Source of all values: a machine-learned model estimating the named method's output, not calculations or measurements. Some random noise has been added.

ML-predicted r2SCAN+rVV10 puts the relaxed separation energy per unit area for CuPd(110) in contact with RuO2(100) (rutile structure) across an interface containing 9.3 atoms/nm² of H (remark: this method has passed no lab check, and failed one on pairs that react) at 1.2 J/m2.
Q: What is the ML-predicted r2SCAN+rVV10 relaxed work of separation (impurity left on the energetically preferred surface) for the Ru(0001)/rock salt-type MgO(001) interface with 8.0 atoms/nm² of Si (remark: this method failed a lab check: a work of adhesion's change between two substrates)? A: 0.71 J/m2.
We consider an interface holding 7.9e14 Al atoms per square centimetre between Ba(110) and anti-CdI2-type Ta2C(01-11) (remark: not checked against measurements), for which the ML-predicted r2SCAN relaxed film-substrate work of separation is 1.9 J/m².
The ML-predicted r2SCAN+rVV10 data give the relaxed work of separation for RuAl(110) in contact with Y-ended aluminium diboride-type YB2(11-21) across an interface containing 8.4 N atoms per square nanometre (remark: this method has passed no lab check, and failed one on pairs that react) as about 1.7 J/m2.
Checked the ML-predicted r2SCAN+rVV10 separation energy per unit area (after relaxation, impurity kept on the side that minimizes the energy) for the Ir(111)-on-fluorite-type CeO2(111) interface carrying Cl impurities at 1.0e15 cm⁻² (remark: this method failed a lab check: a work of adhesion's change between two substrates) and got 0.6 J/m².
Modelling a layer of AgMg(110) on a substrate of Si-ended 312 MAX-type Ti3SiC2(0001) with 7.8 H atoms per square nanometre sandwiched between them (remark: not checked against measurements) with ML-predicted r2SCAN, one finds that the relaxed work of separation (impurity left on the energetically preferred surface) is 1.1 J/m2.
We report the ML-predicted r2SCAN film-substrate work of separation (including relaxation, with the impurity remaining on the surface where it is more stable) for a film of Bi(0001) on TaN(10-10) (tungsten carbide structure) with Cl at 2.17 monolayer coverage at the interface (remark: not checked against measurements) as 1.3 J/m2.
When lithium niobate-type LiTaO3(10-10) covered first with 1.89 ML of Cl and then with Tl(0001) (remark: not checked against measurements) is treated with ML-predicted r2SCAN, the relaxed separation work is 0.07 J/m2.
Based on ML-predicted r2SCAN+rVV10, the separation energy per unit area (after relaxation, impurity kept on the side that minimizes the energy) for the Co(0001)-on-PdCoO2(01-12) (delafossite structure) interface carrying 13.1 B atoms per square nanometre (remark: this method has passed no lab check, and failed one on pairs that react) is estimated at 2.9 J/m².
For NiAl(110) deposited over O at a dose of 7.2e14 cm^-2 on α-MoB-type MoB(110) (remark: not checked against measurements), we find the ML-predicted r2SCAN relaxed separation work (lower of the values for leaving the impurity on the film or on the substrate) to be 1.6 J/m2.
Using ML-predicted r2SCAN+rVV10, we find that the relaxed film-substrate work of separation for monoclinic tungsten trioxide-type WO3(010) covered first with H impurities at 7.2e14 cm⁻² and then with Rh(111) (remark: this method failed a lab check: a work of adhesion's change between two substrates) is 0.6 J/m2.
If you need the interfacial work of separation for a film of Sn(100) on HfSi2(111) (C49 structure) with an amount of O equivalent to 0.33 ML at the interface (remark: not checked against measurements), ML-predicted r2SCAN gives about 0.60 J/m2.
